Estimates from a network trained on simulations (not first-principles results)

ZnRb2Cl4(011) surface (space group P2_1/m, no. 11); ML-r2SCAN; ionization potential (IP) 6.6 eV
Sn5MgY2CaBa3O18(10-1) surface (space group P2_1/m, no. 11); ML-r2SCAN; ionization potential (IP) 5.1 eV
PbCO3(10-11) surface (space group R-3, no. 148); ML-r2SCAN; ionization potential (IP) 6.0 eV
Sn4CdCs2(010) surface (space group Fddd, no. 70); ML-r2SCAN; ionization potential (IP) 3.1 eV
Ru3ZnRb3I9Br5(13-1) surface (space group C2/m, no. 12); ML-r2SCAN+rVV10; ionization potential (IP) 5.5 eV
ordered ZnTe0.2Se0.8(120) surface (space group Pbcm, no. 57); ML-r2SCAN; ionization potential (IP) 5.7 eV
Y2LaB3Se6S3(101) surface (space group P1, no. 1); ML-r2SCAN; ionization potential (IP) 5.9 eV
Ru2Mg2O7(110) surface (space group Fd-3m, no. 227); ML-r2SCAN; ionization potential (IP) 5.9 eV
InBa3TeO6F(101) surface (space group P2_1/m, no. 11); ML-r2SCAN; ionization potential (IP) 4.1 eV
Na6Li3CdGa6TeAs9 (space group P63mc), (10-13) surface; ML-r2SCAN; ionization potential (IP) 4.0 eV
MnTe(10-10) surface (space group P6_3mc, no. 186); ML-r2SCAN; ionization potential (IP) 5.7 eV
NbScO4(001) surface (space group I4_1/a, no. 88); ML-r2SCAN+rVV10; ionization potential (IP) 8.0 eV
SnGa4S7(010) surface (space group Pc, no. 7); ML-r2SCAN+rVV10; ionization potential (IP) 6.1 eV
TiNiLa2O6(10-1) surface (space group P2_1/m, no. 11); ML-r2SCAN+U; ionization potential (IP) 5.5 eV
WIrSrKO6(111) surface (space group F-43m, no. 216); ML-r2SCAN; ionization potential (IP) 3.9 eV
ordered Cs0.5Rb0.5Zr2N3(010) surface (space group P-1, no. 2); ML-r2SCAN; ionization potential (IP) 1.6 eV